* strontium bismuth titanium oxide (SrBi$_{2}$TiO$_{6}$) in R3: ML-r2SCAN meta-GGA zero-point vibrational energy 53 meV/atom